ordered KAgTe<sub>0.4</sub>Se<sub>0.6</sub> [P-31m, trigonal] / ML-r2SCAN / static dielectric constant ε<sub>0</sub> 10
NbSCl<sub>3</sub> [P2/c, monoclinic] / ML-r2SCAN and r2SCAN+rVV10 / static dielectric constant ε<sub>0</sub> 6.0